# Surrogate-model predictions for real and hypothetical materials

According to ML-r2SCAN+rVV10 with HSE06 band edges, the CrSi2-type NbGe2(10-10)/rhombohedral RbLaS2(0001) contact (remark: this method failed a lab check) has an n-SBH of 2.57 eV.
At the ML-r2SCAN+rVV10 with HSE06 band edges level, the tetragonal TiAl(001)/tetragonal Cu2ZnGeS4(110) contact (remark: this method failed a lab check) shows an n-SBH of 0.65 eV.
According to ML-r2SCAN+rVV10 with HSE06 band edges, the cubic NbN(100)/matlockite-type BaHCl(101) contact (remark: this method failed a lab check) has an n-SBH of 0.84 eV.
At the ML-r2SCAN+rVV10 with HSE06 band edges level, Fm-3m Al(110) on Cmce P(010) (remark: this method failed a lab check) shows an n-SBH of 0.27 eV.